Values estimated by a neural network for possibly hypothetical materials

ML-r2SCAN+rVV10 and r2SCAN gives Tb2MgZrO6 in C2, No. 5 a highest longitudinal-optic (LO) polar mode frequency of 703 cm^-1. ML-r2SCAN+U+rVV10 and HSE06 gives C3H3ZnNaO6 in P213 a largest longitudinal piezoelectric voltage constant of 137 mV m/N. ML-r2SCAN+U gives La2V4Cu2O15 in P2/m, No. 10 an estimated band-gap deformation potential dE_g/d ln V of 0.5 eV. ML-r2SCAN+rVV10 gives CsIrSnSe4 in P212121 a mean-field transition temperature TMF of 64 K. ML-r²SCAN gives LiSc2ZnCr6Te5 in P-62m a stiffness coefficient c11 of 104 GPa. ML-r²SCAN predicts that Y5Ge2Sb3Rh3 in P4/nmm, No. 129 has a density of states at the Fermi level of 0.40 per eV per atom. ML-r²SCAN gives Si5Zn2Sn4 in C2/m, No. 12 a CIELAB lightness L* of 78. ML-r²SCAN predicts that MgAgHg in I4mm, No. 107 has a λ_dip (reflectance) of 586 nm.